Within ML-DFT-r2SCAN, ScYSn6 in P4/mmm is found to have an unscreened plasma frequency of 6.4 eV.